{"compound": "AmZnH4", "space_group": "Ama2", "method": "ML-r2SCAN", "predicted band gap with spin-orbit coupling [eV]": 0.02}
{"compound": "HgZrBr6", "space_group": "P-31m", "method": "ML-r²SCAN+U+rVV10", "electron density of states mass [m_e]": 1.57}
{"compound": "Li2NaF3", "space_group": "P-3m1", "method": "ML-r²SCAN+rVV10", "volume [Å³ per atom]": 9.47}
{"compound": "Au2GeAs3", "space_group": "Imm2", "method": "ML-r²SCAN+rVV10", "formation energy with spin-orbit coupling [eV/atom]": 0.06}
{"compound": "Ba3P4", "space_group": "Fdd2", "method": "ML-r²SCAN+rVV10 and r²SCAN", "mean longitudinal polar phonon [meV]": 23.9}
{"compound": "InCo5Zn7", "space_group": "P3m1", "method": "ML-r2SCAN", "states at Fermi level [per eV per atom]": 0.382}
{"compound": "Ba2Y3AlCuAu3S11", "space_group": "P-4m2", "method": "ML-r2SCAN", "cohesive energy [eV/atom]": 4.67}
{"compound": "Cs2PoBr4Cl2", "space_group": "I4/mmm", "method": "ML-r²SCAN+rVV10 shifted to the HSE06 gap", "Abbe number": 11.2}
{"compound": "Na3Eu(CO3)3", "space_group": "Ama2", "method": "ML-r²SCAN shifted to the HSE06 gap", "refractive index at 589 nm (along c)": 1.66}
{"compound": "BaTbYSe4", "space_group": "F-43m", "method": "ML-r²SCAN + spin-orbit coupling", "valence spin splitting [meV]": 0.00}
{"compound": "RaPtSeO6", "space_group": "P312", "method": "ML-r2SCAN", "highest longitudinal phonon frequency at gamma [cm-1]": 688}
{"compound": "Ag2MgGeTe4", "space_group": "I-4", "method": "ML-r2SCAN", "magnetic moment [μB per atom]": 0.000}
{"compound": "SrZn2Al9", "space_group": "I4_1/amd", "method": "ML-r2SCAN", "colour CIELAB (L*)": 92.0}
{"compound": "SrZr(AsS4)2", "space_group": "P-1", "system": "interstitial Zr, in the growth that favours it most", "method": "ML-r²SCAN with HSE06 band edges", "remark": "further charges may be stable", "formation energy with Fermi level at valence band top (charge +1) [eV]": 2.07}
{"compound": "Pd3SbO8", "space_group": "P2/m", "method": "ML-r2SCAN", "elastic constant (C11) [GPa]": 254}
{"compound": "KNiNp2S4", "space_group": "Cmcm", "method": "ML-r2SCAN", "width of hyperbolic range [eV]": 0.051}